Q: What does ML-r²SCAN give for the Ga_Pt + Pt_Ga antisite pair in Ca4PtGa3 [Pmm2] (charge: 0)?
A: The site-exchange energy for two neighboring atoms is 0.42 eV.

Q: What does ML-r2SCAN+rVV10 give for the Nd_Zn + Zn_Nd antisite pair in Nd7ZnTe8 [Fm-3m] (charge: 0)?
A: The site-exchange energy for two neighboring atoms is 1.78 eV.

Q: What does ML-r²SCAN give for the Ir_Ta + Ta_Ir antisite pair in Ta3Ir [Pm-3n] (charge: 0)?
A: The site-exchange energy for two neighboring atoms is 1.96 eV.

Q: What does ML-r²SCAN give for the N_C + C_N antisite pair in C16H24N6O6S2 [P-1] (charge: 0)?
A: The site-exchange energy for two neighboring atoms is 0.38 eV.

Q: What does ML-r²SCAN give for Ir and Co on each other's sites in Co3Ir [P2/m] (charge: 0)?
A: The site-exchange energy for two neighboring atoms is 0.04 eV.

Task: estimate the ML-r²SCAN result for Cu and Si on each other's sites in LaCuSi [I41md] (charge: 0).
Answer: site-exchange energy for two neighboring atoms 0.46 eV

Q: What does ML-r²SCAN give for the Sn_Mo + Mo_Sn antisite pair in Mo3Sn [Pm-3n] (charge: 0)?
A: The site-exchange energy for two neighboring atoms is 2.52 eV.

Q: What does ML-r²SCAN give for the Li_P + P_Li antisite pair in ordered Na0.5Li0.5Tm2PS2 [P-1] (charge: 0)?
A: The site-exchange energy for two neighboring atoms is 2.65 eV.

Q: What does ML-r²SCAN give for the Ti_B + B_Ti antisite pair in Ti6BAs2 [P-62m] (charge: 0)?
A: The site-exchange energy for two neighboring atoms is 4.05 eV.

Task: estimate the ML-r²SCAN result for the Pt_In + In_Pt antisite pair in Pt3In [Pm-3m] (charge: 0).
Answer: site-exchange energy for two neighboring atoms 1.46 eV

Task: estimate the ML-r²SCAN result for the As_Ba + Ba_As antisite pair in BaAs2O6 [P-31m] (charge: 0).
Answer: site-exchange energy for two neighboring atoms 8.48 eV

Q: What does ML-r2SCAN+rVV10 give for the As_Se + Se_As antisite pair in As2Se3 [C2/m] (charge: 0)?
A: The site-exchange energy for two neighboring atoms is 1.28 eV.

Q: What does ML-r²SCAN give for the Ba_Mg + Mg_Ba antisite pair in MgBaS2 [P3m1] (charge: 0)?
A: The site-exchange energy for two neighboring atoms is 1.79 eV.

Q: What does ML-r²SCAN give for the Hf_Sc + Sc_Hf antisite pair in Hf2ScIr5B2 [P4/mbm] (charge: 0)?
A: The site-exchange energy for two neighboring atoms is 0.15 eV.

Q: What does ML-r2SCAN+rVV10 give for the Na_Se + Se_Na antisite pair in Na7In3Se8 [P-1] (charge: 0)?
A: The site-exchange energy for two neighboring atoms is 2.47 eV.

Task: estimate the ML-r²SCAN result for the Co_Zr + Zr_Co antisite pair in SrZrCo3PtO9 [P6_3/m] (charge: 0).
Answer: site-exchange energy for two neighboring atoms 1.31 eV